A fitted model's guesses (not calculations).

[ML-r2SCAN with HSE06 band edges] Li4UO5 (space group I4/m, no. 87), Mg substitutional on Li (remark: further charges may be stable): transition level above valence band (+1/0) = 2.94 eV
[ML-HSE06 hybrid DFT] SrF2 (space group Fm-3m, no. 225), Cu at an interstitial site (remark: further charges may be stable): transition level above valence band (+1/0) = 6.87 eV
[ML-HSE06 hybrid DFT] Mg3Be5Cd2Se10 (space group P21, no. 4), Be antisite on the Se site (remark: further charges may be stable): transition level above valence band (+1/0) = 2.09 eV
[ML-r2SCAN+rVV10 with HSE06 band edges] P2S3 (space group P21/c), P on S's site (remark: further charges may be stable): transition level above valence band (+1/0) = 0.81 eV
[ML-DD-RSH-CAM] RhAsS4 (space group I41/acd, no. 142), vacancy on the S sublattice (remark: further charges may be stable): transition level above valence band (+1/0) = 0.57 eV
[ML-r2SCAN+rVV10 with HSE06 band edges] SrMg2As2 (space group P-3m1, no. 164), Mo substitutional on As (remark: further charges may be stable): transition level above valence band (+1/0) = 0.55 eV
[ML-HSE06 hybrid DFT] Ag3TaS4 (space group P-43m, no. 215), W substitutional on Ta (remark: further charges may be stable): transition level above valence band (+1/0) = 1.18 eV
[ML-r2SCAN with HSE06 band edges] Hf2ON2 (space group I4/mmm, no. 139), Au substitutional on Hf (remark: further charges may be stable): transition level above valence band (+1/0) = 0.59 eV
[ML-r2SCAN+rVV10 with HSE06 band edges] As2Se3 (space group P21/c, no. 14), O substitutional on As (remark: further charges may be stable): transition level above valence band (+1/0) = 0.68 eV
[ML-DD-RSH-CAM] Si36B2C33O (space group P31m), O on Si's site (remark: further charges may be stable): transition level above valence band (+1/0) = 0.71 eV
[ML-HSE06 hybrid DFT] K2ZrTeO6 (space group Fm-3m), F on O's site (remark: further charges may be stable): transition level above valence band (+1/0) = 3.49 eV
[ML-HSE06 hybrid DFT] RhGeTe3 (space group R-3, no. 148), Bi substitutional on Te (remark: further charges may be stable): transition level above valence band (+1/0) = 0.04 eV